- PdFe (100) surface (P4/mmm): ML-DFT-r2SCAN workfunction 4.29 eV
- Sr2Ru3O8 (C2/m): ML-r²SCAN+U effective mass (holes) 5.7 mₑ
- Cr₃TlS₅ (C2/m): ML-r²SCAN and HSE06 ε_∞ 8.7
- GaAlS3 (Pnma), (001) surface, from the bulk band edges: ML-r²SCAN+rVV10 ionization potential 6.83 eV
- a-Sn₀.₆₁Si₀.₁₈Te₀.₁₄Ga₀.₀₇O₁.₉₆: ML-r²SCAN+rVV10 (remark: a learned potential made the glass) tensile modulus 95 GPa
- Rh (111) on a fluorite-type CdF₂ (110) substrate: ML-r²SCAN+rVV10 with HSE06 band edges barrier height Φ_Bn 1.06 eV
- NdBa₂SbO₆ (010) surface (P2₁/c), from the bulk band edges: ML-DFT-HSE06 (remark: 4f levels left out) ionization potential 6.79 eV
- monolayer InSe/In (101): ML-r²SCAN+rVV10 unrelaxed work of separation W_sep 0.35 J m-2
- Cr₈O₂₁ (P1), O interstitial, Δμ at the growth limit of lowest defect ΔH_f: ML-r²SCAN with HSE06 band edges (remark: further charges may be stable) midgap formation energy 1.41 eV
- Rh (111) on a Zr-terminated orthorhombic perovskite-type CaZrO₃ (010) substrate: ML-r²SCAN+rVV10 with HSE06 band edges barrier height Φ_Bn 2.71 eV
- MnSiO3 (Cc): ML-DFT-r2SCAN clamped-ion permittivity ε_∞ computed with the r2SCAN functional 2.85
- Tb₂O₃ on a monolayer WSe₂ substrate: ML-r²SCAN with hybrid band edges (remark: a learned potential made the glass; this method failed a lab check; 4f levels left out) ΔE_c (insulator minus the semiconductor) 2.51 eV
- ZnTmCsSe₃ (Cmcm): ML-DFT-HSE06 ε_∞ 4.91
- La₂O₃ (0001) [P3̄m1]/ZrS₂ (0001) [P3̄m1] interface: ML-r²SCAN+rVV10 with HSE06 band edges hole barrier from the film into the substrate 0.36 eV
- Sr2CoGe2O7 (P-421m): ML-DFT-HSE06 ε_∞ 2.97
- Li₈O₇ (P6̄m2): ML-DFT-r2SCAN CBM effective mass 0.93 mₑ